Surrogate-model predictions

Crystal & Case & Theory & Remark & +1/0 level below the conduction band minimum [eV] \\
\hline
α-quartz SiO2 & Al on Si's site next to Lu on Si's site & estimated HSE06 & shallow levels aren't counted & 7.02 \\